# Values estimated by a neural network for materials that may not exist

| Compound | Symmetry | Case | Method | Result |
|---|---|---|---|---|
| Cu3ZnO4 | Cmmm, #65 | - | ML-r2SCAN | ionic dielectric constant 9 |
| Y6Zr6Sb4AsP | I4mm, #107 | - | ML-r2SCAN+rVV10 | mass per unit volume 6.5 g/cm³ |
| Cr(BF4)F | C2/c, #15 | (001)-oriented surface, from the bulk band edges | ML-HSE06 | electron affinity 3.1 eV |
| tetragonal Th2N2Te(101) covered by orthorhombic LaGaO3(001) | - | - | ML-r2SCAN+rVV10 with HSE06 band edges | CBO (film − the substrate) 0.3 eV |
| Rb3SrLa2TiInO9 | Pc, #7 | - | ML-r2SCAN shifted to the HSE06 gap | α_dir(589 nm) 0 per μm |
| Zr10Al6O | P-31m | - | ML-r2SCAN | Im ε_inter at ħω = 5 eV 8.2 |
| ScCrP | P-62m, #189 | - | ML-r2SCAN | spin polarization at EF -29 % |
| LaHfRh2 | P4/mmm, #123 | - | ML-r2SCAN | wavelength at the reflectance minimum 469 nm |